Machine-learning estimates, not calculations

Formula, Symmetry, System, Theory, Result
bixbyite In2O3, Ia-3, complex of the Be_i defect and Na at a site normally held by In at nearest-neighbour separation, estimated HSE06, complex binding energy for total charge +1 1.88 eV
zinc-blende GaAs, F-43m, substitutional Li on the Ga sublattice beside Fe in place of one Ga atom, estimated HSE06, association energy for Fe_Ga(0) + Li_Ga(-2) → Fe_Ga–Li_Ga(-2) 0.04 eV
4H-SiC, -, Si interstitial and K on the C sublattice on neighbouring sites, ML-predicted HSE06, energy released by the reaction K_C(-1) + Si_i(+2) → K_C–Si_i(+1) 3.34 eV
c-BN, -, C on B's site next to Si on B's site, ML-HSE06, binding energy (positive if they attract) (C_B(+1) + Si_B(+1) → C_B–Si_B(+2)) -0.78 eV
zinc-blende InP, F-43m, Ti occupying one In site in the first coordination shell of one N atom in place of a host P atom, ML-estimated HSE06, binding energy (positive if they attract) (N_P(0) + Ti_In(+1) → N_P–Ti_In(+1)) -0.09 eV
rhombohedral perovskite LaAlO3, -, complex of lutetium substituting for lanthanum and molybdenum in place of one aluminum atom, surrogate HSE06, binding energy (positive if they attract) (Lu_La(0) + Mo_Al(0) → Lu_La–Mo_Al(0)) 0.13 eV
wurtzite AlN, P63mc, P on Al's site next to Si on Al's site, ML-predicted HSE06, binding energy of the complex formed via P_Al(+2) + Si_Al(+1) → P_Al–Si_Al(+3) -1.13 eV
cubic Y2O3, Ia-3, V_Y-Cu_i pair, ML-HSE06, binding energy (positive if they attract) (v_Y(-2) + Cu_i(+2) → v_Y–Cu_i(0)) 3.61 eV